Rough figures, taken from calculations and perturbed at random

{"compound": "periclase (MgO)", "system": "B at a Mg site next to Sc on the Mg site", "method": "approximate HSE06", "+1/0 level, VBM-referenced [eV]": 5.5}
{"compound": "HfZrO4", "space_group": "Pc", "system": "fluorine in place of one oxygen atom paired with an Y_Hf substitution, an ordered alloy", "method": "approximate HSE06", "(0/-2) level measured from the valence band maximum [eV]": 5.59}